- amorphous Se21As11Sb15Te53: ML-r2SCAN+D3 (remark: a learned potential made the glass) formation energy 0.03 eV per atom
- Cu2 Pd1 Pt1 (space group No. 119): ML-DFT-r2SCAN modulus of elasticity in shear 57 GPa
- SrNb4O6 (space group P4/mmm), (201) surface: ML-DFT-r2SCAN WF 3.05 eV
- Au1 In1 Sc1 (space group No. 194): ML-r2SCAN+rVV10 B0 102 GPa
- Al4Si5Pd3Rh2 (space group P21/m): ML-DFT-r2SCAN ΔEf -0.59 eV per atom
- (-111)-oriented Cu1 F10 surface (space group No. 2), from the bulk band edges: ML-r2SCAN+rVV10 E_vac − E_VBM 8.77 eV
- Ho3InS6 (space group Pnnm): ML-DFT-HSE06 (remark: 4f levels left out) predicted VBM–CBM gap 1.82 eV
- (10-10)-oriented Ce3 Ga1 Mn1 S7 surface (space group No. 173), from the bulk band edges: ML-DFT-HSE06 E_vac − E_VBM 5.69 eV